compound & space group & method & remark & top optical phonon [cm⁻¹] \\
\hline
Ti5SnGe3W10C13 & I-4 & ML-DFT-r2SCAN & without LO-TO splitting & 769 \\
WN2 & P-6m2 & ML-DFT-r2SCAN & without LO-TO splitting & 963 \\
triclinic Cd7 Cr7 O44 Pb14 Zr1 & No. 2 & ML-r²SCAN+rVV10 & without LO-TO splitting & 840 \\
monoclinic Cl6 In1 K1 Rb2 & No. 14 & ML-DFT-r2SCAN & without LO-TO splitting & 282 \\
tetragonal Ba1 Be1 Te2 & No. 122 & ML-r²SCANh & without LO-TO splitting & 442 \\
monoclinic Ba2 Ir1 O6 Sr1 & No. 12 & ML-DFT-r2SCAN & without LO-TO splitting & 754 \\
tetragonal Ga1 Nb1 O8 Sn2 & No. 121 & ML-DFT-r2SCAN & without LO-TO splitting & 788 \\
monoclinic Be2 Se3 Zn1 & No. 9 & ML-r²SCAN+rVV10 & without LO-TO splitting & 538 \\
triclinic Li2 Mo2 O10 U1 & No. 2 & ML-DFT-r2SCAN & without LO-TO splitting & 976 \\
orthorhombic Au1 Pu1 Se3 Sr1 & No. 63 & ML-r²SCAN+rVV10 & without LO-TO splitting & 181 \\
monoclinic Ca3 Hf1 O32 V12 & No. 12 & ML-r²SCAN+U & without LO-TO splitting & 1015 \\
tetragonal Dy2 O2 Te1 & No. 139 & ML-DFT-HSE06 & without LO-TO splitting & 526 \\
Y2NiHfO6 & C2/m & ML-r²SCAN+U & without LO-TO splitting & 697 \\
monoclinic Ga1 In7 Na12 O48 P12 & No. 15 & ML-r²SCAN+rVV10 & without LO-TO splitting & 1193 \\
ZnRh2O4 & Fd-3m & ML-DFT-r2SCAN & without LO-TO splitting & 629 \\
Rb7Na7Al3B3O16 & P-1 & ML-r²SCAN+U & without LO-TO splitting & 1202 \\
monoclinic Cr3 Hf4 Na2 O24 Si3 & No. 5 & ML-DFT-r2SCAN & without LO-TO splitting & 1101 \\
hexagonal Ag1 Ca1 S1 & No. 194 & ML-DFT-r2SCAN & without LO-TO splitting & 263 \\
tetragonal As3 In5 Se3 & No. 115 & ML-r²SCANh & without LO-TO splitting & 236 \\
Hf2Sc9Co2P12 & I4/mmm & ML-DFT-r2SCAN & without LO-TO splitting & 394 \\
Ta3NbSn3GeIr4 & P21/c & ML-DFT-r2SCAN & without LO-TO splitting & 246 \\
monoclinic As2 B1 Li3 & No. 15 & ML-r²SCAN+rVV10 & without LO-TO splitting & 980 \\
monoclinic C₁₂H₁₆N₆O₂ & No. 15 & ML-DFT-HSE06 & without LO-TO splitting & 3304 \\
monoclinic Ca2 Ge1 P2 & No. 14 & ML-r²SCAN+rVV10 & without LO-TO splitting & 377 \\
Li4Ge3 & C2/m & ML-DFT-r2SCAN & without LO-TO splitting & 392 \\
monoclinic K1 O2 V1 & No. 12 & ML-r²SCAN+U & without LO-TO splitting & 606 \\
SrAl2O4 & Pnma & ML-DFT-r2SCAN & without LO-TO splitting & 763 \\
triclinic Li5 O8 Rh3 & No. 2 & ML-DFT-r2SCAN & without LO-TO splitting & 633 \\
triclinic B2 Dy1 Ni2 & No. 2 & ML-DFT-r2SCAN & without LO-TO splitting & 822 \\
hexagonal Cu1 Ho3 S7 Sn1 & No. 173 & ML-DFT-r2SCAN & without LO-TO splitting & 392 \\
triclinic K1 Mg1 O9 P3 & No. 2 & ML-DFT-HSE06 & without LO-TO splitting & 1335 \\
rhombohedral O12 Si3 Tl4 Zr2 & No. 167 & ML-r²SCAN+U & without LO-TO splitting & 1049 \\